Rough figures, taken from calculations and perturbed at random

When a nearest-neighbor pair of a Zn_Al substitution and magnesium replacing an aluminum atom in α-Al2O3 is calculated with approximate HSE06, the ε(0/-1) above the valence band maximum is 0.78 eV.

When the Si_Hf-N_i complex in monoclinic HfO2 is calculated with approximate HSE06 (remark: N_i can rearrange into a lower defect), the reaction energy gain for Si_Hf(0) + N_i(+2) → Si_Hf–N_i(+2) is 1.74 eV.

We ran approximate r2SCAN on Be_i(+2) in SiC (4H) and found that its energy barrier for diffusion (excluding formation) (within the (0 0 1) plane) is 2.38 eV.